Rough figures, taken from calculations and perturbed at random.

Approximate r2SCAN puts the highest TS energy among impurity hops for diffusion of the Ag_Pt-V_Pt complex in Pt (Fm-3m, fcc) at about 1.2 eV.
The highest TS energy among impurity hops for S migration by the vacancy mechanism in Y3Al5O12 (Ia-3d, garnet, on O's site, paired with a vacancy of O, charge 0) (remark: At the highest saddle the closed shell isn't the lowest electronic state), according to approximate HSE06, is about 3.22 eV.
Approximate r2SCAN predicts the highest TS energy among impurity hops for diffusion of the Mn_Ti-V_Ti complex in TiC (Fm-3m, rock-salt) (remark: The search reached its limit of time before it had tried every likely hop, so a lower path is likelier than usual; The C atoms round a vacancy of Ti can bond to each other in many ways, of which a search meets only some) to be 4.6 eV.
In the case of diffusion of the N_O-V_O complex in Sc2O3 (Ia-3, bixbyite, 1+ charge state), the highest TS energy among impurity hops from approximate r2SCAN is about 1.0 eV.
Estimated highest TS energy among impurity hops for Ti migration by the vacancy mechanism in GaAs (F-43m, zinc-blende, on Ga's site, paired with a vacancy of Ga, charge -2) (approximate r2SCAN): about 0.60 eV.
The entry for diffusion of the Y_Ti-V_Ti complex in TiO2 (P42/mnm, rutile, 5- charge state) (remark: The guest and the vacancy have formal charges of one sign, so they may repel, and be kept together only by the definition) records the approximate r2SCAN highest TS energy among impurity hops as about 1.2 eV.
